Take the ML-estimated band gap of CaS0.96O0.04 to be 4.06 electron-volts.
At room temperature, Cs0.15K0.85H3Se2O6 has an ML-estimated E_g of 5.3 electron-volts.
The ML-estimated bandgap of LaMg2Bi2 is on the order of 0.00 eV.
CsAlSi2S6 possesses an ML-estimated bandgap of 4.00 electron-volts.
Among its properties, NaGe2P3 has an ML-estimated band gap of 2.1 eV.
entry: Yb2CoPtO6 | ML-estimated fundamental gap | 1.12 eV
-- ML-estimated band gap of Fe0.93Zn0.07SiN2 is 2.4 eV
Sample: NaCuHgGeSe4. Known ML-estimated band gap: 1.10 eV.
Al0.45Zn0.55Sb0.5Te0.5: ML-estimated fundamental gap = 1.94 eV
By comparison, the ML-estimated band gap of Si0.92Sn0.08C is 3.02 eV.
Regarding P0.4V1.6Pb3O8, its ML-estimated band gap is 3.03 eV.
Pr2CdS4 sample notes — ML-estimated band gap should be 2.83 eV.